# Properties predicted by machine learning for possibly hypothetical materials (not simulated directly)

| compound | space group | system | method | remark | result |
|---|---|---|---|---|---|
| Ti6Ge2SSe3 | C2/m | - | ML-DFT-r2SCAN | - | bulk modulus 108 GPa |
| amorphous Ge37Te35Se28 | - | - | ML-DFT-r2SCAN | a learned potential made the glass | static dielectric constant 18.0 |
| PdSn on top of BP(110) | - | - | ML-DFT-r2SCAN | - | interface energy 1.80 J/m² |
| amorphous Ti57Si28Ta15 oxide | - | - | ML-DFT-HSE06 | a learned potential made the glass | predicted gap with tail states 4.21 eV |
| Tl12Zr3Te4S8(011) slab | Pnma | from the bulk band edges | ML-DFT-r2SCAN | - | ionization potential 4.55 eV |
| MnSrSO6 | Cm | - | ML-r²SCAN+U | without LO-TO splitting | highest zone-center phonon 991 cm-1 |
| OsTi on amorphous HfSiO4 | - | - | ML-DFT-r2SCAN | a learned potential made the glass; this method failed a lab check | effective work function 4.05 eV |
| Nb18C19 | C2 | - | ML-DFT-r2SCAN | - | bulk modulus 301 GPa |